formula, space group, case, theory, result
Sc2Ti3GaO8, R-3m, (0001) surface, ML-RPBE, *COOH adsorption energy ΔE from RPBE -1.22 eV
Al7Te10, C2, (001) surface, an ML model of the study of adsorption in HSE06 (starting from r2SCAN's structures), DFT-HSE06 adsorption energy of atomic oxygen -0.23 eV
Pr5Bi3, P63/mcm, (11-24) surface, ML-RPBE, ΔE_C (RPBE) 2.02 eV
Ru(CO3)2, P21/c, (110) surface, an ML model of the study of adsorption in HSE06 (starting from r2SCAN's structures), CO adsorption energy (HSE06) -1.25 eV
Re9Bi4C3Se4, P-62m, (10-10) surface, ML-RPBE, *CH3 adsorption energy ΔE from RPBE 0.76 eV
MgAgAs, Pnma, (101) surface, an ML model of the study of adsorption in HSE06+D4 (starting from r2SCAN+rVV10's structures), ΔE_S* (HSE06+D4) -0.80 eV
ScFePd2, R-3m, (0001) surface, ML-r²SCAN, E_ad of O using r²SCAN -1.41 eV
Ti8AlAuC6, Ibca, (010) surface, ML-RPBE, ΔE_N (RPBE) -2.08 eV
Cs6BO8, Fm-3m, (111) surface, ML-RPBE, ΔE_Cl (RPBE) -0.98 eV
Zr2Rh3Y, P63/mmc, (10-12) surface, ML-r²SCAN, E_ad of F using r²SCAN -2.83 eV
C5A3 (pentacalcium trialuminate), -, (110) surface, ML-RPBE, *OH adsorption energy ΔE from RPBE 0.80 eV
Hf2TiN, P63/mmc, (0001) surface, ML-RPBE, *CO adsorption energy ΔE from RPBE -3.00 eV